Machine-learning estimates, not calculations

Calculations on Ce(111) on TaN-ended Ta2N(−12−11) (ε-Fe2N structure) with ML-r2SCAN+rVV10 (remark: this method has passed no lab check, and failed one on pairs that react) yield a work of separation of 3.11 J m-2.
Calculations on cubic BAs(110) grown on monoclinic Nb2O5(001) with ML-r2SCAN+rVV10 yield a work of separation of 0.96 J m-2.
With ML-r2SCAN+rVV10, we obtain for inverse perovskite Ti3InN(111) grown on rhombohedral RbDyO2(0001) (remark: this method failed a lab check: work of separation) a work of separation of 0.48 J m-2.
With ML-r2SCAN+rVV10, we obtain for Fm-3m Ni(110) on P21/m TaSe3(10-2) a work of separation of 2.28 J m-2.
With ML-r2SCAN+rVV10, we obtain for Ag(111) on Li3PO4(110) (lithiophosphate structure) (remark: this method failed a lab check: a work of adhesion's change between two substrates) a work of separation of 0.52 J m-2.
With ML-r2SCAN+rVV10, we obtain for hexagonal Ru(10-10) grown on rhombohedral NaYS2(10-14) (remark: this method failed a lab check: work of separation) a work of separation of 1.65 J m-2.
Calculations on orthorhombic Ti9Se2(100) grown on 3C-Ag(111) with ML-r2SCAN+rVV10 yield a work of separation of 2.77 J m-2.
With ML-r2SCAN+rVV10, we obtain for cubic CdTe(110) grown on cubic AlP(110) a work of separation of 0.61 J m-2.